Surrogate-model predictions

diamond cubic Si [Fd-3m], Pd on Si's site next to interstitial Li by ML-estimated hybrid DFT (HSE06) → binding energy (positive if they attract) (Fermi level at the conduction band's bottom) 0.9 eV
zinc-blende GaAs [F-43m], Te on As's site next to interstitial vanadium (V, which isn't a vacancy) by surrogate hybrid DFT (HSE06) → binding energy (positive if they attract) (Te_As(+1) + vanadium_i(+1) → Te_As–vanadium_i(+2)) -0.19 eV